Estimated by a model fitted to DFT

| compound | symmetry | case | method | remark | result |
|---|---|---|---|---|---|
| monoclinic hafnium(IV) oxide | P2_1/c | lanthanum–fluorine defect pair (La_Hf–F_O) | estimated HSE06 | - | complex binding energy for F_O (q = +1) + La_Hf (q = +1) -> (F_O-La_Hf) (q = +2) (isolated defects minus complex) 0.18 eV |
| monoclinic gallium sesquioxide | - | gallium–fluorine defect pair (Ga_i–F_O) | ML-HSE06 | - | complex binding energy for F_O (q = +1) + Ga_i (q = +1) -> (F_O-Ga_i) (q = +2) (isolated defects minus complex) -0.11 eV |
| wurtzite aluminium nitride | P6_3mc | hydrogen–sodium defect pair (H_i–Na_Al) | surrogate HSE06 | shallow levels aren't counted | donor ionization energy (+/0) 4.92 eV |
| wurtzite gallium mononitride | P6_3mc | rhenium–magnesium defect pair (Re_Ga–Mg_Ga) | ML-estimated HSE06 | shallow levels aren't counted | ε(2+/+) − E_v 1.1 eV |
| 4H-carborundum | - | diffusion of silicon-site rhenium via silicon vacancies, 1- charge state | surrogate r²SCAN | - | migration barrier 3.83 eV |
| diamond cubic elemental silicon | Fd-3m | carbon–hafnium defect pair (C_i–Hf_Si) | surrogate HSE06 | - | complex binding energy for Hf_Si (q = 0) + C_i (q = -1) -> (Hf_Si-C_i) (q = -1) (isolated defects minus complex) 0.73 eV |
| CaF2 | Fm-3m | vanadium migration by the interstitial mechanism, fluorite-type, charge +3 | ML-estimated r²SCAN | - | migration barrier 2.07 eV |
| tetragonal rutile tin(IV) oxide | - | strontium–fluorine defect pair (Sr_Sn–F_O) | ML-estimated HSE06 | shallow levels aren't counted | ε(+/0) − E_v 0.6 eV |
| HfZrO4 | Pc | Ta on Hf's site next to interstitial Cu, an ordered alloy | ML-estimated HSE06 | shallow levels aren't counted | donor ionization energy (+/0) 0.91 eV |
| ordered crystalline indium gallium zinc oxide | - | interstitial vanadium diffusion, 4+ charge state | ML-estimated r²SCAN | - | migration barrier 1.47 eV |
| alpha-Al2O3 | R-3c | Be on Al's site next to Be on Al's site | estimated HSE06 | - | complex binding energy for Be_Al (q = 0) + Be_Al (q = +1) -> (Be_Al-Be_Al) (q = +1) (isolated defects minus complex) 1.01 eV |
| c-boron monoarsenide | - | antimony–lanthanum defect pair (Sb_B–La_B) | ML-HSE06 | - | complex binding energy for La_B (q = 0) + Sb_B (q = +1) -> (La_B-Sb_B) (q = +1) (isolated defects minus complex) -0.11 eV |
| alpha-quartz SiO2 | P3221 | Cd on Si's site next to N on O's site | surrogate HSE06 | - | complex binding energy for Cd_Si (q = 0) + N_O (q = +1) -> (Cd_Si-N_O) (q = +1) (isolated defects minus complex) 3.37 eV |
| cuprite (red copper oxide) | - | chlorine–carbon defect pair (Cl_O–C_Cu) | ML-estimated HSE06 | - | complex binding energy for Fermi level at the valence band maximum (isolated defects minus complex) 0.1 eV |
| β-trisilicon tetranitride | - | lanthanum–lanthanum defect pair (La_Si–La_Si) | surrogate HSE06 | - | complex binding energy for La_Si (q = +1) + La_Si (q = +1) -> (La_Si-La_Si) (q = +2) (isolated defects minus complex) 0.8 eV |
| bixbyite In2O3 | Ia-3 | La on In's site next to a vacancy of O | surrogate HSE06 | - | complex binding energy for neutral pair from neutral constituents (isolated defects minus complex) 0.01 eV |